Estimates for ideal, clean interfaces

ML-predicted r2SCAN+rVV10 predicts that a film of Li(110) on Ti-ended aluminium diboride-type TiB2(0001) (remark: this method has passed no lab check, and failed one on pairs that react) has a reversible work per unit area to separate the interface into two free surfaces of 2.23 J/m^2.
ML-predicted r2SCAN+rVV10 gives a film of Ni(001) on scheelite-type CaWO4(112) (remark: this method failed a lab check: a work of adhesion's change between two substrates) a reversible work per unit area to separate the interface into two free surfaces of 1.11 J/m^2.
ML-predicted r2SCAN+rVV10 predicts that CuAl2(211)/SrHBr(001) (remark: this method failed a lab check: work of separation) has a work per unit area to separate the interface into two free surfaces of 0.27 J/m^2.
ML-predicted r2SCAN+rVV10 predicts that TaNi3(010)/Pd16S7(110) has a work per unit area to separate the interface into two free surfaces of 4.12 J/m^2.
ML-predicted r2SCAN+rVV10 predicts that Fm-3m SnTe(100) on Fm-3m KBr(100) has a work per unit area to separate the interface into two free surfaces of 0.34 J/m^2.
ML-predicted r2SCAN+rVV10 predicts that Be(0001) on LaScO3(010) (orthorhombic perovskite structure) (remark: this method failed a lab check: a work of adhesion's change between two substrates) has a reversible work per unit area to separate the interface into two free surfaces of 0.94 J/m^2.
ML-predicted r2SCAN+rVV10 predicts that TiSi2(010) (Fddd)/IrSi(101) has a work per unit area to separate the interface into two free surfaces of 3.13 J/m^2.
ML-predicted r2SCAN+rVV10 gives NbPd3(001)/Pa(101) a work per unit area to separate the interface into two free surfaces of 4.24 J/m^2.